Surrogate-model predictions for known or invented materials (not first-principles results).

When non-crystalline B45Se42Te13 is calculated with ML-r2SCAN+rVV10 (remark: a learned potential made the glass), the E is 36.1 GPa.

We ran ML-r2SCAN+rVV10 on non-crystalline Si0.84N0.16 (density 2.535 g/cm³) (remark: a learned potential made the glass) and found that its E is 136 GPa.

We ran ML-r2SCAN+rVV10 on non-crystalline Si0.6Mg0.31Ca0.09O0.11N0.99 (remark: a learned potential made the glass) and found that its E is 186 GPa.

We ran ML-r2SCAN+rVV10 on non-crystalline In2O3-B2O3-ZnO (34.7 mol% ZnO and 23.1 mol% B2O3, balance In2O3) (remark: a learned potential made the glass) and found that its E is 93 GPa.

When non-crystalline Si57Se21Ta19Sb3 is calculated with ML-r2SCAN+rVV10 (remark: a learned potential made the glass), the E is 82 GPa.

We ran ML-r2SCAN+rVV10 on amorphous Zr40Sn35Al16Ag9 oxide (remark: a learned potential made the glass) and found that its E is 127 GPa.

We ran ML-DFT (r2SCAN) on a-Co92B8 (remark: a learned potential made the glass; the modulus is about 15% above a fully relaxed glass's) and found that its E is 158 GPa.

When non-crystalline Sr0.56Zr0.3Mg0.14O0.48N0.54 is calculated with ML-r2SCAN+rVV10 (remark: a learned potential made the glass), the E is 68 GPa.

When non-crystalline Zr0.62Ti0.22Sn0.16O2 is calculated with ML-r2SCAN+rVV10 (remark: a learned potential made the glass), the E is 134 GPa.

We ran ML-r2SCAN+rVV10 on non-crystalline Se54Sb28Ti11Ag7 (remark: a learned potential made the glass) and found that its E is 26.0 GPa.

When non-crystalline HfO2-ZrO2-B2O3 (24.1 mol% ZrO2 and 4.7 mol% B2O3, balance HfO2) is calculated with ML-r2SCAN+rVV10 (remark: a learned potential made the glass), the E is 142 GPa.

We ran ML-r2SCAN+rVV10 on non-crystalline WO3-ZrO2-P2O5 (39.2 mol% ZrO2 and 5.8 mol% P2O5, balance WO3) (remark: a learned potential made the glass) and found that its E is 51.8 GPa.

When non-crystalline Al2O3/Ga2O3-doped ZnO (7.3 mol% Al2O3 and 5.6 mol% Ga2O3) is calculated with ML-r2SCAN+rVV10 (remark: a learned potential made the glass), the E is 94 GPa.

When amorphous Fe51Al27Ni22 oxide is calculated with ML-r2SCAN+rVV10 (remark: a learned potential made the glass), the E is 116 GPa.

We ran ML-r2SCAN+rVV10 on amorphous In43Ga30Zn27 oxide (remark: a learned potential made the glass) and found that its E is 105 GPa.

When non-crystalline Si0.25C0.43H0.32 (density 3.318 g/cm³) is calculated with ML-r2SCAN+rVV10 (remark: a learned potential made the glass), the E is 403 GPa.

We ran ML-DFT (r2SCAN) on amorphous Fe81B16Mn3 (remark: a learned potential made the glass; the modulus is about 15% above a fully relaxed glass's) and found that its E is 164 GPa.

We ran ML-DFT (r2SCAN) on a-Co48Fe38La14 (remark: a learned potential made the glass; the modulus is about 15% above a fully relaxed glass's) and found that its E is 93 GPa.

When non-crystalline ZnO-SiO2 (43 mol% SiO2, balance ZnO) is calculated with ML-r2SCAN+rVV10 (remark: a learned potential made the glass), the E is 76 GPa.

When a-Co72B21Al7 is calculated with ML-DFT (r2SCAN) (remark: a learned potential made the glass; the modulus is about 15% above a fully relaxed glass's), the E is 180 GPa.

When non-crystalline Si0.74Ti0.26O2 is calculated with ML-r2SCAN+rVV10 (remark: a learned potential made the glass), the E is 63 GPa.

When amorphous Ga84Al16 oxide is calculated with ML-r2SCAN+rVV10 (remark: a learned potential made the glass), the E is 123 GPa.

We ran ML-r2SCAN+rVV10 on non-crystalline Al0.83B0.17O1.31N0.13 (remark: a learned potential made the glass) and found that its E is 152 GPa.

We ran ML-r2SCAN+rVV10 on non-crystalline Hf0.78Al0.22O1.22N0.45 (remark: a learned potential made the glass) and found that its E is 164 GPa.

When amorphous Zr67H22C11 at 2.160 g/cm³ is calculated with ML-r2SCAN+rVV10 (remark: a learned potential made the glass), the E is 95 GPa.

We ran ML-r2SCAN+rVV10 on non-crystalline Se43Bi30Te27 (remark: a learned potential made the glass) and found that its E is 21.8 GPa.

When non-crystalline MgO-SiO2-Y2O3 (40.4 mol% SiO2 and 9.3 mol% Y2O3, balance MgO) is calculated with ML-r2SCAN+rVV10 (remark: a learned potential made the glass), the E is 105 GPa.

When non-crystalline Hf0.78Si0.22O1.66N0.23 is calculated with ML-r2SCAN+rVV10 (remark: a learned potential made the glass), the E is 137 GPa.

We ran ML-r2SCAN+rVV10 on non-crystalline Si0.53B0.47 (density 2.179 g/cm³) (remark: a learned potential made the glass) and found that its E is 137 GPa.

We ran ML-DFT (r2SCAN) on amorphous Co33Nb25Ni32Si10 (remark: a learned potential made the glass; the modulus is about 15% above a fully relaxed glass's) and found that its E is 155 GPa.

When non-crystalline Si0.74B0.26O1.45N0.28 is calculated with ML-r2SCAN+rVV10 (remark: a learned potential made the glass), the E is 71 GPa.

We ran ML-r2SCAN+rVV10 on non-crystalline Ni92H8 (density 2.869 g/cm³) (remark: a learned potential made the glass) and found that its E is 227 GPa.